Properties predicted by machine learning for possibly hypothetical materials.

ML-r2SCAN+rVV10 predicts that amorphous Nb62Ti38 oxide (remark: a learned potential made the glass) has a mass density ρm of 4.2 g/cm³.
ML-r2SCAN with HSE06 band edges gives Zr_Y in Y2OS2 (P2_1/c) (remark: further charges may be stable) a (0/+1) donor level above the valence band of 2.9 eV.
ML-r2SCAN+rVV10 predicts that melt-quenched amorphous Bi-B-Ba-O-N (cation ratio Bi:B:Ba = 54:38:8, N/(N+O) = 0.34) (remark: a learned potential made the glass) has a mass density ρm of 6.4 g/cm³.
ML-r2SCAN+U predicts that Ni3GeO6 (R3) has a predicted band gap of 0.7 eV.
ML-r2SCAN+rVV10 gives La2OSe2(301) surface (Pnma) (from the bulk band edges) an ionization potential (IP) of 5.3 eV.
ML-r2SCAN+rVV10 gives Ba2TiS4(001) surface (P2_1/m) (from the bulk band edges) an ionization potential (IP) of 4.6 eV.
ML-r2SCAN predicts that Sr3PuO4(OH)2·2H2O (P2_1/c) has a mh of 22 m₀.
ML-r2SCAN with HSE06 band edges predicts that H_i in FeSi4As4 (P1) (at the allowed chemical potentials that minimize its formation energy) (remark: further charges may be stable) has a defect formation energy with EF halfway between the VBM and CBM of 1.2 eV.
ML-r2SCAN with HSE06's shift predicts that amorphous Hf34La31Al27Pt8 oxide (remark: a learned potential made the glass; this method failed a lab check) has a predicted E_Tauc of 4.7 eV.
ML-r2SCAN+rVV10 gives melt-quenched amorphous AlZrHfOx (Al:Zr:Hf = 49:31:20) (remark: a learned potential made the glass) a Young's modulus (Y) of 148 GPa.
ML-TASK predicts that Sc4BiSe2 (Cmcm) has a predicted band gap of 0.0 eV.
ML-r2SCAN+rVV10 gives amorphous Hf70Fe19Si6Y5 oxide (remark: a learned potential made the glass) a ΔEf of -3.4 eV/atom.
an ML model of the study of a defect (r2SCAN+rVV10, against HSE06's band edges) predicts that Se on As's site in As8S9 (P2/c) (remark: further charges may be stable) has a formation energy of the defect with the Fermi level at mid-gap, under growth conditions that favour it of 1.2 eV.
ML-r2SCAN+rVV10 with HSE06 band edges predicts that the MgF2(110)/Ca2PI(10-14) interface has a band offset VBM(MgF2) − VBM(Ca2PI) of -6.3 eV.
ML-r2SCAN predicts that TiMoGe4(100) surface (Amm2) has a specific surface energy of 1.3 J/m2.
ML-r2SCAN predicts that RbCaAu10 (Pmmm) has a r2SCAN plasma frequency of 5.3 eV.
ML-r2SCAN gives melt-quenched amorphous TaNbLaSiOx (Ta:Nb:La:Si = 47:26:14:13) (remark: a learned potential made the glass) a static k value of 17.
ML-r2SCAN predicts that Li7BiSe2(010) surface (Immm) has an ionization potential (IP) of 3.7 eV.
ML-r2SCAN predicts that Y4PtSr3O12(1-12) surface (P-1) has an ionization potential (IP) of 5.1 eV.
ML-r2SCAN+rVV10 gives amorphous Te57Al35Zn8 oxide (remark: a learned potential made the glass) a Young's modulus (Y) of 59 GPa.
ML-r2SCAN gives crystalline HfC on amorphous HfO2 (remark: a learned potential made the glass; this method failed a lab check) an effective gate work function φm,eff of 4.5 eV.
ML-r2SCAN+rVV10 gives amorphous As44Ge32Se24 (remark: a learned potential made the glass) a mass density ρm of 4.8 g/cm³.
ML-r2SCAN predicts that ScFe6Au6 (Immm) has an unscreened plasma frequency of 4.1 eV.
ML-r2SCAN+rVV10 predicts that GeGa2Te4(100) surface (Pbam) (from the bulk band edges) has an ionization potential (IP) of 4.9 eV.
ML-r2SCAN predicts that the Cu2As/β-Ga2O3(100) interface has an interface energy per unit area of 1.3 J/m2.
ML-r2SCAN gives Y2HgS4 (P-3m1) a predicted band gap of 2.1 eV.
ML-r2SCAN+rVV10 predicts that thallium(I) selenite(001) surface (P2_1/c) has an ionization potential (IP) of 5.4 eV.
ML-r2SCAN predicts that Sr2Ge2O5(OH)2·H2O (Fdd2) has a predicted band gap of 4.7 eV.
ML-r2SCAN gives the VSn2/Ge(001) interface an interface energy per unit area of 0.8 J/m2.
ML-r2SCAN predicts that Sr4ZrCoAsO10 (R-3c) has an electron band mass of 7 m₀.
ML-r2SCAN gives the LaPb3/Si(001) interface, with interfacial Se an interface energy per unit area of 0.3 J/m2.
ML-r2SCAN predicts that the amorphous SiO2/HfO2 interface modified by an oxide layer of 75 at.% Te and 25 at.% Sr on a cation basis (remark: a learned potential made the glass; this method failed a lab check; the HfO2 is largely crystalline) has a threshold voltage shift of -0.89 V.